# Output of a DFT surrogate for materials that may not exist

ML-r²SCAN+rVV10 run on a-Zn–Al–Ga–O (29.4 at.% Zn, 11.9 at.% Al, 4.6 at.% Ga and 54.1 at.% O) (remark: a learned potential made the glass) finished: formation energy relative to the pure elements = -2.09 eV per atom